Estimates for ideal, clean interfaces

ML-estimated r²SCAN+rVV10 predicts that WC-type MoP(10-10)/cubic Ca3BiN(110) (remark: this method failed a lab check: work of separation) has a work of separation of 1.29 J/m².
ML-estimated r²SCAN+rVV10 predicts that I4/mmm NbGa3(101) on P63mc CdBr2(0001) [4H polytype] (remark: this method failed a lab check: work of separation) has a work of separation of 0.29 J/m².
ML-estimated r²SCAN+rVV10 predicts that fcc Au(100)/cubic HfW2(111) has a work of separation of 4.42 J/m².
ML-estimated r²SCAN+rVV10 gives monoclinic TaSb2(20-1)/rhombohedral ZnPtF6(01-12) (remark: this method failed a lab check: work of separation) a work of separation of 0.69 J/m².
ML-estimated r²SCAN+rVV10 predicts that WC-type MoP(10-11)/rhombohedral NaHF2(11-20) (remark: this method failed a lab check: work of separation) has a work of separation of 0.69 J/m².
ML-estimated r²SCAN+rVV10 gives Pm-3m YZn(100) on Fm-3m NdSe(100) a work of separation of 1.48 J/m².
ML-estimated r²SCAN+rVV10 predicts that cubic YPd3(111)/cubic BaF2(111) (remark: this method failed a lab check: work of separation) has a work of separation of 0.8 J/m².
ML-estimated r²SCAN+rVV10 predicts that P63/mmc Ru(0001) on Pm-3m HoTl(111) has a work of separation of 3.12 J/m².
ML-estimated r²SCAN+rVV10 predicts that cubic YSb(100)/cubic Ca3SnO(100) (remark: this method failed a lab check: work of separation) has a work of separation of 0.81 J/m².
ML-estimated r²SCAN+rVV10 gives C40 NbGe2(10-10)/orthorhombic SrSn(010) a work of separation of 1.63 J/m².
ML-estimated r²SCAN+rVV10 predicts that Pm-3m NbO(100) on Cmcm CrB(010) has a work of separation of 6.37 J/m².
ML-estimated r²SCAN+rVV10 predicts that cubic ZrB12(110)/orthorhombic Cu2SnTe3(010) has a work of separation of 1.55 J/m².